Estimated by a model fitted to DFT

rutile TiO2 in P42/mnm, Y on Ti's site next to Zn on Ti's site by ML-HSE06 (remark: shallow levels aren't counted) → transition level below conduction band (0/-1) 2.86 eV
silicon, complex of P at a Si site and a C_i interstitial by estimated HSE06 (remark: shallow levels aren't counted) → depth of the +1/0 level below the CBM 0.57 eV
zinc-blende GaAs in F-43m, H_i-Li_i complex by estimated HSE06 (remark: shallow levels aren't counted) → CBM-referenced depth of ε(+2/0) 0.96 eV
α-quartz SiO2, 1NN complex of the O monovacancy with Na at an interstitial site by surrogate HSE06 (remark: shallow levels aren't counted) → +1/0 transition level relative to the CBM (downward) 1.75 eV